Output of a DFT surrogate for known or invented materials.

[ML-DFT-r2SCAN] crystalline W3TaC4 on amorphous Al2O3 with 7 O/nm² between them (remark: a learned potential made the glass; this method failed a lab check): effective metal work function = 4.67 eV
[ML-r²SCAN with HSE06's shift] non-crystalline Ga19.4Bi11.8Pb11O57.8 (remark: a learned potential made the glass; this method failed a lab check): predicted Tauc gap = 3.29 eV
[ML-DFT-r2SCAN] ordered Sn0.5Ge0.5Te (space group Cc, No. 9): high-frequency dielectric constant ε∞ (r2SCAN) = 30.1
[ML-r²SCAN+rVV10] Ta3S4(3 1 0) surface (space group Pnnm, No. 58): surface formation energy = 1.46 J/m^2